Surrogate-model predictions

According to ML-r²SCAN+rVV10, Nb₂GaC (0001) on a Ni₃S₂ (101̄1) substrate has a work of separation of 3.53 J/m².
At the ML-r²SCAN+rVV10 level, LaPd₃ (111) on a Rb₂TeCl₆ (111) substrate (remark: this method failed a lab check: work of separation) shows a work of separation of 1.13 J/m².
At the ML-r²SCAN+rVV10 level, LaRh₂ (100) on a LaPt₂ (110) substrate shows a work of separation of 2.93 J/m².
According to ML-r²SCAN+rVV10, BaPd (010) on a MnF₂ (100) substrate (remark: this method failed a lab check: work of separation) has a work of separation of 1.23 J/m².
According to ML-r²SCAN+rVV10, rhombohedral GeTe (112̄0) on a Sr₃BiN (110) substrate has a work of separation of 0.82 J/m².
At the ML-r²SCAN+rVV10 level, hexagonal CuAlO₂ (101̄0) on a Sr₃Sn₂O₇ (100) substrate shows a work of separation of 0.56 J/m².
At the ML-r²SCAN+rVV10 level, ZrW₂ (110) on a PrN (100) substrate (remark: this method failed a lab check: work of separation) shows a work of separation of 2.9 J/m².
At the ML-r²SCAN+rVV10 level, I4/mmm Pt2Si(112) on I41md TaP(001) shows a work of separation of 4.31 J/m².
At the ML-r²SCAN+rVV10 level, MgH₂ (100) on an As₂Se₃ (010) substrate shows a work of separation of 0.27 J/m².
At the ML-r²SCAN+rVV10 level, P4/mbm Nb3Si2(110) on Fd-3m LaPt2(110) shows a work of separation of 3.94 J/m².
At the ML-r²SCAN+rVV10 level, SrPd₅ (101̄0) on a TaRu (101) substrate shows a work of separation of 4.46 J/m².
According to ML-r²SCAN+rVV10, CaAg (001) on a CoSi₂ (111) substrate has a work of separation of 2.18 J/m².
According to ML-r²SCAN+rVV10, P-3m1 Ag2F(10-10) on Fm-3m TiN(100) has a work of separation of 2.04 J/m².
According to ML-r²SCAN+rVV10, NbAs (101) on a NdB₆ (111) substrate has a work of separation of 1.72 J/m².
At the ML-r²SCAN+rVV10 level, YCuS₂ (100) on a LaCuOS (001) substrate shows a work of separation of 0.96 J/m².
At the ML-r²SCAN+rVV10 level, bcc W (111) on a KrF₂ (101) substrate (remark: this method failed a lab check: work of separation) shows a work of separation of 5.42 J/m².